# Learned estimates of DFT results for known or invented materials

[ML-DFT-r2SCAN] TiW2Ge6 in C222: bulk modulus = 167 GPa
[ML-DFT-r2SCAN] WSn2 in P6/mmm, (21-31) surface: work function φ = 4.35 eV
[ML-r2SCAN+rVV10 with HSE06 band edges] hexagonal Mn5Ge3(0001)/half-Heusler VFeSb(110) stack (remark: this method failed a lab check): Schottky barrier to the conduction band = 0.64 eV
[ML-r2SCAN+rVV10 with HSE06 band edges] film of cubic Rb2PtCl6(111) on rhombohedral KYS2(10-14): barrier height for holes going from the film to the substrate = -1.93 eV
[ML-DFT-r2SCAN] (210) V4BS8 surface in #216: work function φ = 5.24 eV
[ML-r2SCAN+rVV10] (001) indium monosulfide surface in #10: E_surf = 0.49 J m⁻²
[ML-DFT-PBEsol] MgIr2Fe2 in #59: resistivity ρ at 300 K = 42.0 μΩ-cm
[ML-r2SCAN with HSE06 band edges] Mg2GaPN4 in #31, Li_Mg center (remark: further charges may be stable): trap level Et − Ev (0/-1) = 1.03 eV
[ML-DFT-r2SCAN] Mg3Zn10In10Cu15Pt2 in #123: unscreened plasma frequency = 6.35 eV
[ML-DFT-r2SCAN] ErH5C4SeO5 in #156 (remark: 4f levels left out): estimated energy band gap = 3.59 eV
[ML-DFT-r2SCAN] interface between WGe2 and InAlP2(110): interface energy per unit area = 1.24 J m⁻²
[ML-r2SCAN+rVV10 with HSE06 band edges] strontium indium sulfide in #70, F_S center (remark: further charges may be stable): trap level Et − Ev (0/-1) = 2.37 eV
[ML-r2SCAN+rVV10] film of cubic SrTiO3(100) on cubic AlP(110) (remark: this method failed a lab check): work of separation W_sep = 1.21 J m⁻²
[ML-DFT-r2SCAN] C30H16CuN6O2 in P-1, at 300 K: monoisotopic lattice thermal conductivity = 2.61 W/m-K
[ML-DFT-r2SCAN] IrCuZn in C2/m: bulk modulus = 199 GPa
[ML-DFT-r2SCAN] Sc14InGe in #123: bulk modulus = 61 GPa
[ML-DFT-r2SCAN] MnGa14AlO24 in #1: effective mass of electrons = 8.9 m₀
[ML-DFT-HSE06] (001) HgCdS2 surface in #12, from the bulk band edges: ionization potential = 6.10 eV
[ML-r2SCAN+U] LaNiVF6 in #74: mh = 13.9 m₀
[ML-r2SCAN+rVV10] AgCuB2O4 in C2/c: estimated energy band gap = 1.43 eV
[ML-DFT-r2SCAN] scandium tantalate in #13, Ta–Sc antisite pair, charge: 0: total energy change on exchanging the positions of two nearby atoms = 1.16 eV
[ML-DFT-r2SCAN] Ho2Si2Pb in Cmmm, (010) surface: E_ads of OH (r2SCAN) = -1.53 eV
[ML-DFT-r2SCAN] GaFe8Pd20Au3 in #123: estimated energy band gap = 0.00 eV
[ML-DFT-r2SCAN] Al2Au5 in #12: shear modulus of elasticity = 29.8 GPa